These notes report only estimates from a machine-learned model of what the named methods would give, not calculations or measurements. Some random noise has been added.

The pair binding energy obtained with surrogate HSE06 for Ru substituting for Mo as a nearest neighbour of a single Ru atom replacing Mo in monolayer MoS2 (remark: all defects neutral) is about 0.9 eV.
Note on the Sb-on-F substitution in the first coordination shell of one Li atom in place of a host Ca atom in CaF2: neutral complex binding energy with surrogate HSE06 is 3.66 eV.
Note that the surrogate HSE06 pairwise binding energy for the 1NN complex of the B vacancy with the Fe_B substitutional defect in BN (P63/mmc) (remark: all defects neutral) is 2.5 eV.
If surrogate HSE06 is used for the 1NN complex of P on the As sublattice with Sb on the Al sublattice in zinc-blende AlAs (remark: all defects neutral), the resulting binding energy is 0.55 eV.
Based on surrogate HSE06, the pair binding energy (energy of the isolated neutral defects minus that of the neutral pair) for the Mo_i defect next to one Ta atom in place of a host Sn atom in SnO2 is estimated at about -0.3 eV.
The short answer is that the surrogate HSE06 defect-pair binding energy (all species neutral, positive for attraction) for the nearest-neighbour configuration of an extra W atom between lattice sites and Si on the Se sublattice in bulk 2H-WSe2 is 1.83 eV.
In this work, the defect binding energy (pair and separate parts all uncharged, positive means bound) for the 1NN complex of Zr occupying one Zn site with the V_Zn defect in ZnSe (F-43m) at the surrogate HSE06 level is about 2.99 eV.
Surrogate HSE06 | a single Zr atom replacing Ge adjacent to Mg substituting for Ge in rutile GeO2 (remark: all defects neutral) | binding energy | 0.64 eV
Based on surrogate HSE06, the binding energy (energy released when two neutral defects form a neutral pair) for the nearest-neighbour configuration of a single N interstitial and an interstitial Cu atom in ZnSe is estimated at 2.7 eV.
The surrogate HSE06 result for the pair binding energy of the W adatom directly beside one Ga atom in place of a host Mo atom in monolayer MoS2 (remark: all defects neutral) is 2.66 eV.
The defect-defect binding energy for H at an interstitial site in the first coordination shell of F at a site normally held by O in cuprite Cu2O (remark: all defects neutral), according to surrogate HSE06, is 2.0 eV.
For the pairwise binding energy of the first-neighbour pair formed by a single Ti atom replacing W and an added Ti atom on top of the layer in monolayer WSe2 (remark: all defects neutral), surrogate HSE06 yields 2.4 eV.
In this work, the association energy (energy released on pairing, with all species neutral) for the Co_i defect next to substitutional C on the As site in InGaAs2 (P-4m2) at the surrogate HSE06 level is about 0.9 eV.
